A fitted model's guesses:

Task: estimate the ML-r2SCAN+U result for CuMgO₄H₄ (C2/c, #15).
Answer: cell volume per atom 8.19 Å3/atom